Machine-learning estimates, not calculations

a niobium digermanide (0001)/Cu<sub>3</sub>Al(001) junction was studied in ML-predicted r²SCAN+rVV10, where its W<sub>sep</sub> equals 3.19 J/m2.
Within ML-predicted r²SCAN+rVV10, a Ta<sub>4</sub>AlC<sub>3</sub>(0001)/cobalt digermanide (110) junction is found to have a W<sub>sep</sub> of 4 J/m2.
a praseodymium scandate (001)/cubic cadmium sulfide (110) junction was studied in ML-predicted r²SCAN+rVV10, where its W<sub>sep</sub> equals 1.2 J/m2.
Within ML-predicted r²SCAN+rVV10, a disilicon dinitride oxide (110)/Sr<sub>3</sub>P<sub>2</sub>O<sub>8</sub>(0001) junction is found to have a W<sub>sep</sub> of 1.97 J/m2.
Within ML-predicted r²SCAN+rVV10, tetragonal TiAl₃(001) on rhombohedral RbLaS₂(10-14) (remark: this method failed a lab check: work of separation) is found to have a W<sub>sep</sub> of 0.84 J/m2.
a zirconium monogermanide (110)/cesium lead chloride (100) junction was studied in ML-predicted r²SCAN+rVV10 (remark: this method failed a lab check: work of separation), where its W<sub>sep</sub> equals 0.83 J/m2.
Within ML-predicted r²SCAN+rVV10, Ca-terminated orthorhombic perovskite-structured calcium titanate (010) covered by lithium(110) (remark: this method failed a lab check: a work of adhesion's change between two substrates) is found to have a W<sub>sep</sub> of 1.02 J/m2.
an IrGe(011)/LuRh<sub>2</sub>(100) junction was studied in ML-predicted r²SCAN+rVV10, where its W<sub>sep</sub> equals 3.2 J/m2.
a silicon carbide (110) (F-43m)/Ba<sub>3</sub>In<sub>2</sub>O<sub>6</sub>(001) junction was studied in ML-predicted r²SCAN+rVV10, where its W<sub>sep</sub> equals 1.59 J/m2.
a tungsten ditelluride (001)/SrBi<sub>2</sub>O<sub>4</sub>(100) junction was studied in ML-predicted r²SCAN+rVV10 (remark: this method failed a lab check: work of separation), where its W<sub>sep</sub> equals 0.27 J/m2.
Within ML-predicted r²SCAN+rVV10, an iron(110)/niobium gallium carbide (10-10) junction is found to have a W<sub>sep</sub> of 2.63 J/m2.
Within ML-predicted r²SCAN+rVV10, a chrome carbide (001)/gallium arsenide (110) junction (remark: this method failed a lab check: work of separation) is found to have a W<sub>sep</sub> of 2.69 J/m2.
a tin(100)/copper germanium telluride (010) junction was studied in ML-predicted r²SCAN+rVV10, where its W<sub>sep</sub> equals 0.58 J/m2.
a barium triselenide (101)/Sr<sub>4</sub>As<sub>2</sub>O(101) junction was studied in ML-predicted r²SCAN+rVV10, where its W<sub>sep</sub> equals 0.99 J/m2.
a TaNi<sub>2</sub>(001)/YCu<sub>5</sub>(10-10) junction was studied in ML-predicted r²SCAN+rVV10, where its W<sub>sep</sub> equals 3.78 J/m2.
Within ML-predicted r²SCAN+rVV10, a cubic cadmium selenide (110)/titanium nickel tin (110) junction is found to have a W<sub>sep</sub> of 1.97 J/m2.
an Ir<sub>3</sub>Si(001)/Nb<sub>2</sub>AlC(0001) junction was studied in ML-predicted r²SCAN+rVV10, where its W<sub>sep</sub> equals 6.74 J/m2.
Within ML-predicted r²SCAN+rVV10, a niobium phosphide (001)/bcc tungsten(100) junction is found to have a W<sub>sep</sub> of 4.62 J/m2.
a gadolinium scandate (100)/lanthanum disilicate (011) junction was studied in ML-predicted r²SCAN+rVV10, where its W<sub>sep</sub> equals 1.09 J/m2.
a tetrairon nitride (111)/platinum manganese (110) junction was studied in ML-predicted r²SCAN+rVV10, where its W<sub>sep</sub> equals 3.86 J/m2.
a Sr<sub>3</sub>As<sub>4</sub>(010)/copper gallium oxide (01-12) junction was studied in ML-predicted r²SCAN+rVV10, where its W<sub>sep</sub> equals 0.79 J/m2.
Within ML-predicted r²SCAN+rVV10, P63/mmc Ti(10-11) on P4/mmm NbIr(100) is found to have a W<sub>sep</sub> of 5.87 J/m2.
Within ML-predicted r²SCAN+rVV10, Ag(001) on W2C(101) (ζ-Fe2N structure) (remark: this method has passed no lab check, and failed one on pairs that react) is found to have a W<sub>sep</sub> of 2.63 J/m2.
Within ML-predicted r²SCAN+rVV10, a LiPd(10-10)/Al<sub>2</sub>Ge<sub>2</sub>O<sub>7</sub>(110) junction (remark: this method failed a lab check: work of separation) is found to have a W<sub>sep</sub> of 2.01 J/m2.